Q: What does ML-r2SCAN give for the interface between Sn3Ir and amorphous Al2O3, with 4.5 O/nm² at the interface (remark: a learned potential made the glass; this method failed a lab check)?
A: The WF_eff is 4.8 eV.